Estimates for ideal, clean interfaces

Q: What does ML-predicted r2SCAN+rVV10 give for Rh (111) on a diamond-structured C (001) substrate (remark: this method failed its lab check)?
A: The work of separation is 3.9 J m⁻².

Q: What does ML-predicted r2SCAN+rVV10 give for the face-centered cubic Th (100)/hexagonal ZnO (10-10) interface (remark: this method failed a lab check: work of separation)?
A: The work of separation is 2.2 J m⁻².

Task: estimate the ML-predicted r2SCAN+rVV10 result for the face-centered cubic Al (111)/tetragonal BaMoO4 (001) interface (remark: this method failed a lab check: work of separation).
Answer: work of separation 0.6 J m⁻²

Q: What does ML-predicted r2SCAN+rVV10 give for the trigonal Ag2BaS2 (10-11)/hexagonal WS2 (0001) interface?
A: The work of separation is 0.5 J m⁻².

Task: estimate the ML-predicted r2SCAN+rVV10 result for the orthorhombic perovskite NaMgF3 (001)/orthorhombic YAlO3 (001) interface.
Answer: work of separation 2.2 J m⁻²

Task: estimate the ML-predicted r2SCAN+rVV10 result for Fm-3m TaC(100) on I-42m Cu2HgSiTe4(001) (remark: this method failed a lab check: work of separation).
Answer: work of separation 1.1 J m⁻²

Task: estimate the ML-predicted r2SCAN+rVV10 result for the B3 AlSb (110)/cubic ZnS (110) interface.
Answer: work of separation 0.5 J m⁻²

Q: What does ML-predicted r2SCAN+rVV10 give for the hexagonal TaB2 (10-11)/hexagonal Be (0001) interface?
A: The work of separation is 2.6 J m⁻².

Q: What does ML-predicted r2SCAN+rVV10 give for the rhombohedral Ba2NF (0001)/cubic Rb2O (111) interface?
A: The work of separation is 0.3 J m⁻².

Task: estimate the ML-predicted r2SCAN+rVV10 result for the tetragonal WSi2 (001)/cubic SiC2N4 (100) interface (remark: this method failed a lab check: work of separation).
Answer: work of separation 1.4 J m⁻²

Task: estimate the ML-predicted r2SCAN+rVV10 result for Fm-3m Rh2P(111) on P2/c ZnWO4(110) (remark: this method failed a lab check: work of separation).
Answer: work of separation 1.2 J m⁻²

Task: estimate the ML-predicted r2SCAN+rVV10 result for the cubic Sc3InN (110)/NaCl-type HgPo (110) interface.
Answer: work of separation 2.6 J m⁻²